Approximate values from a learned model for real and hypothetical materials (not calculations)

formula  symmetry  system  method  diffusion barrier [eV]
tetragonal Sr5Sb3F  I4/mcm  diffusion of interstitial strontium, ion charge: 2, path: the easiest  ML-r2SCAN+rVV10 on a learned potential's paths  0.23
orthorhombic CrNiC  Pbcm  migration of the carbon vacancy, path: the easiest  ML-r2SCAN on a learned potential's paths  1.44
hexagonal Rh  P6_3/mmc  migration of the rhodium vacancy, path: the easiest  ML-r2SCAN on a learned potential's paths  1.62
tetragonal BaBe2O2  I4_1/amd  diffusion of interstitial beryllium, ion charge: 1, path: the easiest  ML-r2SCAN on a learned potential's paths  0.68
monoclinic Mg2Ti3O8  C2/m  migration of the oxygen vacancy, ion charge: -2, path: the easiest  ML-HSE06 on a learned potential's paths  0.80
orthorhombic ordered Mg0.6Hg0.4Se  Imm2  migration of the selenium vacancy, ion charge: -2, path: the easiest  ML-HSE06 on a learned potential's paths  0.89
cubic perovskite LaGaO3  -  diffusion of interstitial lanthanum, ion charge: 3, path: the easiest  ML-r2SCAN on a learned potential's paths  0.89
Sr2HfO4  Pbam  Sr migration by the vacancy mechanism, charge: 2, path: the easiest  ML-r2SCAN on a learned potential's paths  0.67
Y2Mn2O7  Fd-3m  Y migration by the interstitial mechanism, charge: 3, path: the easiest  ML-r2SCAN+U on a learned potential's paths  3.47
monoclinic Mg7In5  C2/m  diffusion of interstitial indium, path: the easiest  ML-r2SCAN on a learned potential's paths  0.24
orthorhombic ZrMgO3  Pnma  migration of the oxygen vacancy, ion charge: -2, path: the easiest  ML-HSE06 on a learned potential's paths  0.60
cubic ordered ZnTe0.75Se0.25  P-43m  migration of the zinc vacancy, ion charge: 2, path: the easiest  ML-HSE06 on a learned potential's paths  1.16
tetragonal EuOBr  P4/nmm  migration of the bromine vacancy, path: the easiest  ML-r2SCAN+rVV10 on a learned potential's paths  0.64
rhombohedral FeSn(BO3)2  R-3  migration of the boron vacancy, ion charge: 3, path: the easiest  ML-HSE06 on a learned potential's paths  2.30
HgZnS2  R3m  S migration by the vacancy mechanism, charge: -2, path: the easiest  ML-r2SCAN+rVV10 on a learned potential's paths  0.84
monoclinic Nd3Ge2S8Br  C2/c  migration of the bromine vacancy, ion charge: -1, path: the easiest  ML-r2SCAN on a learned potential's paths  1.54
cubic Cr4Mg2O  Fd-3m  migration of the oxygen vacancy, path: the easiest  ML-r2SCAN on a learned potential's paths  2.42
monoclinic Zn4(P2S6)3  C2/m  migration of the zinc vacancy, ion charge: 1, path: the easiest  ML-r2SCAN on a learned potential's paths  0.99
rhombohedral LiAlO2  R-3m  diffusion of interstitial lithium, ion charge: 1, path: the easiest  ML-HSE06 on a learned potential's paths  0.43
Ni3RhTe8  C2/m  Ni migration by the interstitial mechanism, path: the easiest  ML-r2SCAN on a learned potential's paths  0.84
cubic BaTe  Fm-3m  diffusion of interstitial barium, ion charge: 2, path: the easiest  ML-HSE06 on a learned potential's paths  0.71
chalcopyrite Ga0.5Al0.5P  -  migration of the aluminum vacancy, ion charge: 3, path: the easiest  ML-HSE06 on a learned potential's paths  1.85
orthorhombic LiIn3AlP3TeS  Imm2  diffusion of interstitial aluminum, ion charge: 1, path: the easiest  ML-r2SCAN on a learned potential's paths  1.07
Mg9Zr7SnO25  Cm  Mg migration by the interstitial mechanism, charge: 2, path: the easiest  ML-HSE06 on a learned potential's paths  1.54
Sr6Nd2O  Fm-3m  Sr migration by the interstitial mechanism, path: the easiest  ML-r2SCAN on a learned potential's paths  0.20
ZrGe2  Fddd  Ge migration by the vacancy mechanism, path: the easiest  ML-r2SCAN on a learned potential's paths  0.25
monoclinic Li2Ga2TeSe3  C2  diffusion of interstitial tellurium, ion charge: 2, path: the easiest  ML-r2SCAN on a learned potential's paths  0.31
Pt2CoAs  I4/mmm  Pt migration by the vacancy mechanism, path: the easiest  ML-r2SCAN on a learned potential's paths  1.33
α-BaCr2O7  -  diffusion of interstitial chromium, ion charge: 2, path: the easiest  ML-r2SCAN on a learned potential's paths  1.08
orthorhombic SrMnO2  Pnma  migration of the oxygen vacancy, ion charge: -2, path: the easiest  ML-r2SCAN+U on a learned potential's paths  0.78
monoclinic PuZr3Ti2O12  C2/c  migration of the oxygen vacancy, ion charge: -2, path: the easiest  ML-r2SCAN on a learned potential's paths  0.52
tetragonal V3Fe  P4/mmm  migration of the iron vacancy, path: the easiest  ML-r2SCAN on a learned potential's paths  1.46